Machine-learning estimates (not first-principles results).

Q: What does ML-DFT (r2SCAN) give for Mg4BeS5 (R3m, rhombohedral)?
A: The electronic permittivity is 3.98.

Task: estimate the ML-hybrid DFT (HSE06) result for K6Y3BiSe2O7 (Ia-3, cubic).
Answer: electronic permittivity 3.67

Task: estimate the ML-hybrid DFT (HSE06) result for Tl2GaS3I2ClO12 (P-1).
Answer: electronic permittivity 3.15

Task: estimate the ML-HSE06, on the structure from r²SCAN+U result for BaYb2CoO5 (Pnma, orthorhombic).
Answer: electronic permittivity 4.22

Task: estimate the ML-DFT (r2SCAN) result for RuAs2 (Pnnm).
Answer: electronic permittivity 19.7

Task: estimate the ML-hybrid DFT (HSE06) result for CaSnP2 (Cm, monoclinic).
Answer: electronic permittivity 9.2

Q: What does ML-hybrid DFT (HSE06) give for LaPd2VO6 (P-1)?
A: The electronic permittivity is 5.57.

Q: What does ML-hybrid DFT (HSE06) give for Ti3P4S6O9 (P2_1/m, monoclinic)?
A: The electronic permittivity is 3.94.

Task: estimate the ML-hybrid DFT (HSE06) result for CaBiO(CO3)F (Pcca, orthorhombic).
Answer: electronic permittivity 3.53

Q: What does ML-DFT (r2SCAN) give for LaBa3(CN2)2F5 (Cm, monoclinic)?
A: The electronic permittivity by r2SCAN is 3.07.

Task: estimate the ML-DFT (r2SCAN) result for Li3ZrO4 (I-42m, tetragonal).
Answer: electronic permittivity by r2SCAN 3.79

Q: What does ML-DFT (r2SCAN) give for BeGeTe3As4 (Pc, monoclinic)?
A: The electronic permittivity is 11.7.

Task: estimate the ML-DFT (r2SCAN) result for YBi7V24O72 (C2, monoclinic).
Answer: electronic permittivity 4.27

Q: What does ML-r²SCAN and HSE06 give for FeIr2S4 (Pnma, orthorhombic)?
A: The electronic permittivity is 13.5.

Task: estimate the ML-r²SCAN and r²SCAN+rVV10 result for Mg4MnS5 (C2/m, monoclinic).
Answer: electronic permittivity 5.40

Q: What does ML-DFT (r2SCAN) give for Ca2(CN2)Cl2 (C2/m, monoclinic)?
A: The electronic permittivity is 3.08.

Task: estimate the ML-DFT (r2SCAN) result for Tl5ZnIn5Se12 (P-42m, tetragonal).
Answer: electronic permittivity 8.3

Task: estimate the ML-HSE06, on the structure from r²SCANh result for magnesium dititanate (MgTi2O5) (P-1, triclinic).
Answer: electronic permittivity in HSE06 4.41

Q: What does ML-DFT (r2SCAN) give for MgGa2SiP4 (Pc, monoclinic)?
A: The electronic permittivity is 8.7.

Q: What does ML-hybrid DFT (HSE06) give for ThMo6Se6S2 (R-3)?
A: The electronic permittivity is 13.8.

Q: What does ML-hybrid DFT (HSE06) give for Ca4Sb2O (I-42d, tetragonal)?
A: The electronic permittivity is 7.77.

Task: estimate the ML-DFT (r2SCAN) result for orthorhombic lithium titanium oxyphosphate.
Answer: electronic permittivity by r2SCAN 3.50

Task: estimate the ML-r²SCAN+U and HSE06 result for Ca2V3O8 (C2/m, monoclinic).
Answer: electronic permittivity 4.38

Task: estimate the ML-hybrid DFT (HSE06) result for Zn3IO5F3 (C2/c, monoclinic).
Answer: electronic permittivity 3.27

Task: estimate the ML-r²SCAN+U and HSE06 result for K2AgFeF6 (Fm-3m).
Answer: electronic permittivity 2.41

Task: estimate the ML-HSE06, on the structure from r²SCAN+U result for MnCr3CuAg3O8 (P6_3/mmc, hexagonal).
Answer: electronic permittivity in HSE06 6.15

Task: estimate the ML-HSE06, on the structure from HSEsol result for ScGaSb2 (P-4m2, tetragonal).
Answer: electronic permittivity in HSE06 12.0

Q: What does ML-DFT (r2SCAN) give for KVF6 (C2/c)?
A: The electronic permittivity by r2SCAN is 2.41.

Task: estimate the ML-r²SCAN and r²SCAN+rVV10 result for MgSn2F6 (P-1, triclinic).
Answer: electronic permittivity 3.00

Task: estimate the ML-hybrid DFT (HSE06) result for BaLa2F8 (C2/m, monoclinic).
Answer: electronic permittivity 2.47

Q: What does ML-DFT (r2SCAN) give for sodium hexafluorogallate (Na3GaF6) (P2_1/c, monoclinic)?
A: The electronic permittivity is 1.95.

Q: What does ML-r²SCAN and r²SCAN+rVV10 give for MoO2Br2·H2O (Pmn2_1, orthorhombic)?
A: The electronic permittivity is 4.08.